# Surrogate-model predictions for materials that may not exist (not calculations)

When Ca2CdGeSe4 (I-42m) is calculated with ML-r²SCAN, the transverse speed of sound is 1.85 km/s.